- AgNbS3 (R-3c), (01-12) surface: ML-r2SCAN meta-GGA ionization energy 5.87 eV